Machine-learning estimates, not calculations

{"compound": "SiC", "space_group": "P63mc", "system": "Mg migration by the interstitial mechanism, 4H, charge +2", "method": "surrogate r²SCAN", "migration barrier [eV]": 2.41}